Estimates, from a fitted model

Columns: ML-estimated volume per atom [Å³ per atom]; ML-estimated T_m [K]; ML-estimated isotropic shear modulus [GPa]; ML-estimated Debye temperature [K]
SnGe10H10Br8O2: 21.5, 451, 6.7, 162
Ca13Zn50Si22: 18.02, 1135, 46, 377
In3Cd5Br19: 30.6, 694, 8, 135
DyAl3Cd2O8: 11.83, 1860, 62, 463
FeBi(OCl)2 [C2/c]: 18.54, 928, 22, 231
Cs2NaCoC6N6: 19.72, 697, 11, 226
Al2B2H2O7: 8.42, 1099, 76, 776
Na2CeAg3Te4 [Pnma]: 28.1, 1118, 13, 162
NaGa3O5: 12.36, 1593, 40, 431
MgCd6Cu2As4P2: 21.5, 1095, 27, 229
Fe5Nb2S4Cl9: 21.1, 905, 15, 217
Na2MgNbO4F: 12.70, 1500, 46, 495
CeIn4O8: 13.08, 1925, 64, 414
KNdGa4S8 [Fddd]: 23.3, 1313, 20, 258
YbPdGa: 19.48, 1247, 27, 207
Ga3H2Br2N3: 15.96, 961, 26, 293
IrTe4: 26.6, 1308, 38, 214
Ce2Ag5O3N2F9: 14.57, 778, 12, 190
TiSe2F12 [Fdd2]: 14.92, 351, 10, 218
Sr2ScAsO6: 12.17, 2090, 90, 566
Ba3Ho2(AsSe4)4: 28.3, 1089, 15, 184
Rb3GaN2: 23.7, 878, 13, 196
Sc2CdCl2O9: 14.71, 978, 21, 323
Na0.8K1.2CeN6O18: 13.62, 558, 9, 260
Sc3Mg: 24.0, 1378, 30, 347
MnH5C4K4O2: 14.78, 647, 11, 269
Ba2NaMnO6 [Fm-3m]: 14.09, 1404, 40, 355
La2Au2Pb: 26.7, 1492, 26, 173
Na2CeSn2: 29.4, 1092, 18, 200
Ti0.25Zr0.25Hf0.25Sn0.245Ge0.005O2: 11.44, 1988, 77, 489
Mn7Re4O19: 11.55, 1430, 52, 407
SmNi2Bi2: 20.9, 1376, 30, 192